yeah Eu(LiO)₃ has an ML-estimated formation enthalpy of -2.57 eV atom⁻¹